Learned estimates of DFT results for real and hypothetical materials (not calculations)

We ran ML-r2SCAN on TaMnGa2 (I4/mmm) and found that its v_t is 2.7 km s⁻¹.